Values estimated by a neural network for possibly hypothetical materials (not simulated directly)

Calculations on Sr₂ScAlS₅ (Cmc2₁, no. 36) with ML-r²SCAN and r²SCAN+rVV10 yield a static dielectric constant of 12.4.
With ML-r²SCAN and r²SCAN+rVV10, we obtain for ordered Mg₀.₅Cd₀.₅Sb₂ (F222, no. 22) a static dielectric constant of 17.9.
Calculations on CsAl₃Tl₂Hg₆Te₁₂ (C222, no. 21) with ML-r²SCAN and r²SCAN+rVV10 yield a static dielectric constant of 22.1.
With ML-r²SCAN+U, with HSE06's ε∞, we obtain for La2TiO5 (P21/c) a static dielectric constant of 16.2.
Calculations on Hf₂Ta₂O₉ (P2/m, no. 10) with ML-r2SCAN meta-GGA yield a static dielectric constant of 27.1.
Calculations on BaMg₅Si₆As₁₂ (I4̄, no. 82) with ML-r²SCANh yield a static dielectric constant of 12.9.
With ML-r2SCAN meta-GGA, we obtain for Ga₄Sn₄B₁₂Se₂₁S₇ (P3̄m1, no. 164) a static dielectric constant of 11.2.
Calculations on AlVO₄ (Cmcm, no. 63) with ML-r2SCAN meta-GGA yield a static dielectric constant of 8.8.
Calculations on Zn3GeF8 (Cm) with ML-r2SCAN meta-GGA yield a static dielectric constant of 8.8.
Calculations on Gd₁₀As₄S₂₃ (P2₁/c, no. 14) with ML-r²SCAN+rVV10 yield a static dielectric constant of 16.0.
With ML-r2SCAN meta-GGA, we obtain for KNaTa₂Si₄O₁₄ (Pc, no. 7) a static dielectric constant of 10.7.
Calculations on CaTlCu₈O₇ (C2/c, no. 15) with ML-r²SCAN+U and PBEsol+U yield a static dielectric constant of 14.0.